Learned estimates of DFT results for known or invented materials (not first-principles results)

rhombohedral CsGdTe2 [R-3m, rhombohedral], (10-11) face, from the bulk band edges; ML-HSE; ionisation energy: 4.2 eV
glassy 34.1Y2O3–20.9Al2O3–24.8HfO2–20.2SiO2 (mol%); ML-r2SCAN+rVV10 (remark: a learned potential made the glass); volumetric mass density: 5.2 g cm⁻³
P42/mnm SnO2(100) on P-3m1 HfTe2(0001), fit 2; ML-r2SCAN+rVV10 (remark: this method failed a lab check); ideal work of separation: 0.3 J m-2
Hf2Si–BeTe(001) interface; ML-r²SCAN; interfacial energy: 0.9 J m-2
YB12–Si(001) interface; ML-r2SCAN with HSE06 band edges (remark: this method failed a lab check); φ_Bn: 0.4 eV
P63/mmc CrSb(10-11) on Imma Zn2SnO4(011) [spinel (111)], fit 2; ML-r2SCAN+rVV10 with HSE06 band edges (remark: this method failed a lab check); φ_Bn: 0.0 eV
Dy2Sn2O7 [Fd-3m], N on O's site; ML-HSE (remark: further charges may be stable; 4f levels left out); transition level ε(0/-) measured from the VBM: 2.0 eV
Ca3Mg3GaIn2Si3SbAs2 [P31m]; ML-HSE; predicted E_gap: 0.7 eV
InP/Al0.4375Ga0.5625As on GaAs(001); ML-HSE06 + spin-orbit coupling (remark: this method failed a lab check); conduction band discontinuity ΔE_c (positive if higher in Al0.4375Ga0.5625As): 0.5 eV
orthorhombic Zn4Hg2TeS5 [Pmmn, orthorhombic]; ML-r²SCAN; mean κ_lat at room temperature with no phonon–isotope scattering (r2SCAN phonon BTE): 1.5 W/m-K
Ti in Cu at 700 K; ML-r²SCAN; intergranular segregation free energy: -0.4 eV
amorphous Tm0.6Al0.4O1.09N0.27 on a GaN substrate; ML-r2SCAN with hybrid band edges (remark: a learned potential made the glass; this method failed a lab check; 4f levels left out); conduction band offset (Tm0.6Al0.4O1.09N0.27 minus GaN): 1.5 eV
monoclinic KHg2Br5 [P21/m, monoclinic]; ML-r2SCAN+rVV10; effective mass of electrons: 0.4 m_e
tetragonal Ba3Al2O6 [I4/mmm, tetragonal], oxygen vacancy diffusion, ion charge: -2, path: the easiest; ML-r2SCAN on a learned potential's paths; migration energy: 0.8 eV
triclinic Cu2WO4 [P-1, triclinic], bismuth atom occupying an oxygen lattice site, in the growth that favours it most; ML-r2SCAN with HSE06 band edges (remark: further charges may be stable); formation energy with the Fermi level at midgap: 3.9 eV
cubic In2UN4 [Fd-3m, cubic], (3 3 1) face; ML-r²SCAN; ionisation energy: 4.9 eV
β-Al1.5In0.25Ga0.25O3/β-Y0.75In0.5Ga0.75O3 on β-Al1.5In0.25Ga0.25O3(010); an ML model of a dielectric-dependent hybrid + spin-orbit coupling (remark: this method failed a lab check); conduction band discontinuity ΔE_c (positive if higher in β-Y0.75In0.5Ga0.75O3): -0.8 eV
LuY3O6 [C2], Sr on Y's site, in the growth that favours it most; ML-r2SCAN with HSE06 band edges (remark: further charges may be stable); formation energy with the Fermi level at midgap: 0.1 eV
ZnTe/MgS heterojunction, (110) orientation, at the in-plane lattice constant of Al0.625Ga0.375As; ML-HSE06 + spin-orbit coupling (remark: this method failed a lab check); conduction band discontinuity ΔE_c (positive if higher in MgS): 0.0 eV
triclinic KMnSbCl6 [P1, triclinic]; ML-r2SCAN+rVV10; E_form: -1.5 eV per atom
KTaO3/Sr0.5Ca0.5Sn0.25Ti0.75O3 heterojunction, (001) orientation, at the in-plane lattice constant of SrTiO3; an ML model of a dielectric-dependent hybrid + spin-orbit coupling (remark: this method failed a lab check); valence band discontinuity ΔE_v (positive if higher in KTaO3): -0.2 eV
WSi2(110)–PdS2 monolayer interface; ML-r2SCAN+rVV10 with HSE06 band edges (remark: this method failed a lab check); φ_Bn: 0.7 eV
Bi2Cu2O2SeS [P-1]; ML-HSE; predicted E_gap: 1.3 eV
trigonal BaGeWO6 [P312, trigonal]; ML-HSE; predicted E_gap: 3.8 eV
cubic PbTe(110) deposited on Nowotny–Juza LiZnP(110); ML-r2SCAN+rVV10 (remark: this method failed a lab check); ideal work of separation: 0.6 J m-2
Cs4La3InO8 [R-3m]; ML-r²SCAN; effective mass of electrons: 0.5 m_e
monoclinic K4(H2P2O7)2·H2O [C2/c, monoclinic], chlorine atom occupying an oxygen lattice site, in the growth that favours it most; ML-r2SCAN with HSE06 band edges (remark: further charges may be stable); formation energy with the Fermi level at midgap: 1.7 eV
Na7Fe3Ni2Te4O24 [P-4]; ML-HSE; predicted E_gap: 2.0 eV
Mo4PtAg2 [Cmmm], (131) surface; ML-r²SCAN; E_vac − E_F: 4.5 eV
glassy MgO0.542N0.305; ML-HSE (remark: a learned potential made the glass); predicted E_g including tail states: 2.7 eV
BaP2O4 [Pnma], (100) surface; ML-r²SCAN; surface energy γ: 0.2 J m-2
rhombohedral ordered AlAs0.5P0.5 [R3m, rhombohedral]; ML-r2SCAN+rVV10 (remark: without LO-TO splitting); highest optical phonon frequency at Γ: 439 cm^-1